Output of a DFT surrogate for real and hypothetical materials.

| Compound | Space group | System | Theory | Ionization potential [eV] |
|---|---|---|---|---|
| (101)-oriented Ti3Sn7O20 surface | P2/m | - | ML-DFT-r2SCAN | 7.79 |
| (110)-oriented Gd3AlO6 surface | Cmc21 | - | ML-DFT-r2SCAN | 5.17 |
| (111)-oriented Ba5Ag2As2S surface | C2/m | - | ML-r2SCAN+rVV10 | 2.76 |
| (130)-oriented GeRuTe surface | Pmn21 | - | ML-r2SCAN+rVV10 | 4.85 |
| (10-12)-oriented TlBO3 surface | P6322 | - | ML-DFT-r2SCAN | 6.77 |
| (001)-oriented CsSi3BP4 surface | P21/m | - | ML-DFT-r2SCAN | 2.05 |
| (100)-oriented Te4S2 surface | C2/m | - | ML-DFT-r2SCAN | 5.22 |
| La13Zr2N19 | I422 | (100) surface | ML-DFT-r2SCAN | 2.69 |
| C12H15NO8S | P21 | (001) surface | ML-r2SCAN+rVV10 | 6.18 |
| C11H14N2O | C2/c | (11-1) surface | ML-r2SCAN+rVV10 | 5.26 |
| (010)-oriented Ba4AsInO8 surface | Cmmm | - | ML-DFT-r2SCAN | 3.21 |
| (10-2)-oriented YGa5(OH)6F12 surface | P-1 | - | ML-DFT-r2SCAN | 8.33 |